# Surrogate-model predictions for known or invented materials

When a (131)-oriented surface of Ac$_2$Pt$_4$Al$_3$ in Cmce is calculated with ML-PBEsol, the work function Φ is 3.53 eV.

When Na$_{10}$Tl$_2$IrS$_{10}$ in P4/mbm is calculated with ML-HSE06, the estimated energy gap is 1.15 eV.

When V$_{O}$ (q = 0) in RbSr$_3$Zr$_2$Ta$_2$O$_{12}$ in P4$_2$/n (O-rich) is calculated with ML-PBEsol, the energy of formation is 6.70 eV.

We ran ML-r2SCAN+rVV10 on NaSrCu2As2 in P-3m1 and found that its bulk modulus is 59 GPa.